About these data: all values are estimated by a machine-learned model of the named method and are neither calculated nor measured. Some random noise has been added.

If ML-estimated HSE06 is used for interstitial Zr and a single Mn atom replacing Ge in adjacent positions in the SiGe (F-43m) lattice, the resulting neutral-pair binding energy (positive when the pair is more stable than its separate neutral parts) is about 2.5 eV.
Going by ML-estimated HSE06, the trapping energy (energy released when the neutral cluster binds one more neutral interstitial) for the complex formed when one Li atom in an interstitial position joins the P3V complex in germanium should be 2.4 eV.
For reference, the ML-estimated HSE06 complex binding energy (sum of the two neutral formation energies minus that of the neutral pair) for the C_O substitutional defect in the first coordination shell of a single B interstitial in tetragonal SrTiO3 is 4.3 eV.
The short answer is that the ML-estimated r2SCAN relaxed adhesion energy (work per area to split the interface, minimized over which surface keeps the impurity) for an interface holding C at a dose of 1.2e15 cm^-2 between W(110) and Si-ended CoSi(111) (FeSi structure) (remark: not checked against measurements) is about 2.7 J/m².
In the case of one Au atom in an interstitial position with Mg substituting for W as its nearest neighbour in WS2 (P63/mmc), the pair dissociation energy (energy needed to split the neutral pair into isolated neutral defects) from ML-estimated HSE06 is 1.85 eV.
The entry for an interface holding 3.9 C atoms per square nanometre between CuAu(101) and Ru-ended RuSi(111) (caesium chloride structure) (remark: not checked against measurements) records the ML-estimated r2SCAN separation energy per unit area (after relaxation, impurity kept on the side that minimizes the energy) as 1.72 J/m2.
Based on ML-estimated HSE06, the neutral-pair binding energy for a defect pair in CeO2 (Fm-3m) with Pd substituting for Ce next to Ru at a site normally held by Ce is estimated at -0.5 eV.
The short answer is that the ML-estimated HSE06 neutral-state binding energy for substitutional P on the N site and an interstitial Ru atom on neighbouring sites in cubic BN is about 0.41 eV.
Q: What is the ML-estimated r2SCAN segregation energy (minimum dopant energy over interface sites minus its energy within the semiconductor) for the Ca2N (relaxed from COD 2200084)/Si(111) interface with a substitutional In atom (remark: an idealized interface)? A: -0.68 eV.
Question: For a pair of adjacent defects in Ge comprising Mo on the Ge sublattice and Te at a site normally held by Ge, what is the binding energy (neutral pair relative to its separate neutral parts, positive if bound) in ML-estimated HSE06? Answer: 1.62 eV.
The ML-estimated r2SCAN prediction for the segregation energy (best interface site versus semiconductor bulk, negative values favour pile-up) of the F_i defect placed at the Pd3P (relaxed from COD 1539070)-on-SiGe(001) interface (remark: an idealized interface) is -1.2 eV.
Turning to an overlayer of Pb(111) on Sr-ended SrVO3(001) (cubic perovskite structure) with 2.7 atoms of O per square nanometre at the buried interface (remark: this method has passed no lab check, and failed one on pairs that react), the ML-estimated r2SCAN+rVV10 relaxed work of separation (impurity left on the energetically preferred surface) amounts to 0.75 J/m².
Checked the ML-estimated r2SCAN dopant segregation energy (best interface site relative to the semiconductor interior, negative if the interface is preferred) for C on the Si sublattice at the boundary between Si(111) and a film of Sb (remark: an idealized interface) and got 0.13 eV.
Estimated incremental binding energy (separate cluster and interstitial minus the combined complex, all neutral) for the Sb3V cluster in Ge after capturing one S atom in an interstitial position (ML-estimated HSE06): 1.6 eV.
